{"compound": "cubic CsPbBr₃(110)/half-Heusler LiZnN(110) interface", "method": "ML-r²SCAN+rVV10 with HSE06 band edges", "valence band step from LiZnN to CsPbBr₃ [eV]": 0.0}
{"compound": "Fm-3m LiF(100) on F-43m AlP(111)A", "method": "ML-r²SCAN+rVV10 with HSE06 band edges", "valence band step from AlP to LiF [eV]": -6.2}
{"compound": "cubic Rb₂PbCl₆(111)/tetragonal CsN₃(101) interface", "method": "ML-r²SCAN+rVV10 with HSE06 band edges", "valence band step from CsN₃ to Rb₂PbCl₆ [eV]": -1.6}
{"compound": "Fd-3m ZnGa2O4(111) on F-43m SiC(100), fit 2", "method": "ML-r²SCAN+rVV10 with HSE06 band edges", "valence band step from SiC to ZnGa₂O₄ [eV]": -3.4}
{"compound": "R-3c Al2O3(11-23) on Fd-3m Ca2Ta2O7(110)", "method": "ML-r²SCAN+rVV10 with HSE06 band edges", "valence band step from Ca₂Ta₂O₇ to Al₂O₃ [eV]": -1.6}
{"compound": "cubic antiperovskite Ca₃PN(110)/cubic CuBr(110) interface", "method": "ML-r²SCAN+rVV10 with HSE06 band edges", "valence band step from CuBr to Ca₃PN [eV]": 1.3}
{"compound": "chalcopyrite AgAlTe₂(110)/cubic BaO(100) interface, coincidence cell 2", "method": "ML-r²SCAN+rVV10 with HSE06 band edges", "valence band step from BaO to AgAlTe₂ [eV]": 0.7}
{"compound": "cubic MgAl₂O₄(110)/cubic NaBr(100) interface", "method": "ML-r²SCAN+rVV10 with HSE06 band edges", "valence band step from NaBr to MgAl₂O₄ [eV]": -0.7}
{"compound": "tetragonal CdSnP₂(110)/rhombohedral MnTiO₃(0001) interface", "method": "ML-r²SCAN+rVV10 with HSE06 band edges", "valence band step from MnTiO₃ to CdSnP₂ [eV]": 0.8}
{"compound": "orthorhombic La₃TaO₇(110)/orthorhombic Ag₃PSe₄(010) interface", "method": "ML-r²SCAN+rVV10 with HSE06 band edges", "valence band step from Ag₃PSe₄ to La₃TaO₇ [eV]": -1.2}
{"compound": "monoclinic Ga₂O₃(100)/tetragonal SnO₂(100) interface, coincidence cell 2", "method": "ML-r²SCAN+rVV10 with HSE06 band edges", "valence band step from SnO₂ to Ga₂O₃ [eV]": 0.2}
{"compound": "tetragonal AgYTe₂(101)/rhombohedral RbLaO₂(0001) interface, coincidence cell 2", "method": "ML-r²SCAN+rVV10 with HSE06 band edges", "valence band step from RbLaO₂ to AgYTe₂ [eV]": -0.6}
{"compound": "tetragonal Cu₂HgSiTe₄(103)/cubic SrTiO₃(110) interface, coincidence cell 2", "method": "ML-r²SCAN+rVV10 with HSE06 band edges", "valence band step from SrTiO₃ to Cu₂HgSiTe₄ [eV]": 2.7}
{"compound": "rock-salt KF(100)/rhombohedral LaAlO₃(01-12) interface, coincidence cell 3", "method": "ML-r²SCAN+rVV10 with HSE06 band edges", "valence band step from LaAlO₃ to KF [eV]": -3.5}
{"compound": "monoclinic Te₂O₅(001)/hexagonal AlN(10-10) interface", "method": "ML-r²SCAN+rVV10 with HSE06 band edges", "valence band step from AlN to Te₂O₅ [eV]": -0.7}
{"compound": "monoclinic Y₂SiO₅(11-1)/cubic HfPdSn(110) interface", "method": "ML-r²SCAN+rVV10 with HSE06 band edges", "valence band step from HfPdSn to Y₂SiO₅ [eV]": -4.4}
{"compound": "trigonal CaMg₂N₂(0001)/cubic Si(111) interface, coincidence cell 3", "method": "ML-r²SCAN+rVV10 with HSE06 band edges", "valence band step from Si to CaMg₂N₂ [eV]": -0.5}
{"compound": "α-Mg₃Sb₂(0001)/rhombohedral Bi₂Se₃(0001) interface", "method": "ML-r²SCAN+rVV10 with HSE06 band edges", "valence band step from Bi₂Se₃ to Mg₃Sb₂ [eV]": 1.4}
{"compound": "monoclinic In₆S₇(001)/cubic InP(110) interface", "method": "ML-r²SCAN+rVV10 with HSE06 band edges", "valence band step from InP to In₆S₇ [eV]": 0.5}
{"compound": "cubic LiCl(100)/rock-salt NaI(110) interface", "method": "ML-r²SCAN+rVV10 with HSE06 band edges", "valence band step from NaI to LiCl [eV]": -1.9}
{"compound": "trigonal BaMg₂P₂(0001)/rhombohedral ZnGeO₃(0001) interface", "method": "ML-r²SCAN+rVV10 with HSE06 band edges", "valence band step from ZnGeO₃ to BaMg₂P₂ [eV]": 3.4}
{"compound": "rhombohedral InSe(0001)/cubic Rb₂SnCl₆(100) interface", "method": "ML-r²SCAN+rVV10 with HSE06 band edges", "valence band step from Rb₂SnCl₆ to InSe [eV]": 1.3}
{"compound": "fluorite-type HgF₂(111)/cubic RuSi(100) interface", "method": "ML-r²SCAN+rVV10 with HSE06 band edges", "valence band step from RuSi to HgF₂ [eV]": -2.3}
{"compound": "tetragonal Cu₂WS₄(001)/tetragonal CuGaTe₂(110) interface", "method": "ML-r²SCAN+rVV10 with HSE06 band edges", "valence band step from CuGaTe₂ to Cu₂WS₄ [eV]": -1.5}
{"compound": "orthorhombic SrSnO₃(010)/chalcopyrite CaGeN₂(001) interface", "method": "ML-r²SCAN+rVV10 with HSE06 band edges", "valence band step from CaGeN₂ to SrSnO₃ [eV]": -1.6}
{"compound": "F-43m CuI(111)A on I-43d Sc4C3(100)", "method": "ML-r²SCAN+rVV10 with HSE06 band edges", "valence band step from Sc₄C₃ to CuI [eV]": -1.2}
{"compound": "monoclinic NdSe₂(100)/zinc-blende BeTe(110) interface", "method": "ML-r²SCAN+rVV10 with HSE06 band edges", "remark": "4f levels left out", "valence band step from BeTe to NdSe₂ [eV]": -0.2}
{"compound": "hexagonal AlN(11-20)/monoclinic Lu₂SiO₅(10-1) interface", "method": "ML-r²SCAN+rVV10 with HSE06 band edges", "valence band step from Lu₂SiO₅ to AlN [eV]": 1.3}
{"compound": "Fm-3m CaF2(111) on I4/mmm Sr3Ti2O7(001)", "method": "ML-r²SCAN+rVV10 with HSE06 band edges", "valence band step from Sr₃Ti₂O₇ to CaF₂ [eV]": -4.1}
{"compound": "fluorite CaF₂(111)/cubic Rb₂TeCl₆(100) interface", "method": "ML-r²SCAN+rVV10 with HSE06 band edges", "valence band step from Rb₂TeCl₆ to CaF₂ [eV]": -3.5}
{"compound": "α-CdP₂(010)/rhombohedral MgPSe₃(0001) interface", "method": "ML-r²SCAN+rVV10 with HSE06 band edges", "valence band step from MgPSe₃ to CdP₂ [eV]": 1.8}
{"compound": "cubic ScNiSb(110)/tetragonal AgAuF₄(112) interface", "method": "ML-r²SCAN+rVV10 with HSE06 band edges", "valence band step from AgAuF₄ to ScNiSb [eV]": 1.6}